Machine-learning estimates, not calculations

crystal, method, work of separation [J/m^2]
ZnAl2S4(100) on top of CaBr2(100), ML-estimated r2SCAN+rVV10, 0.73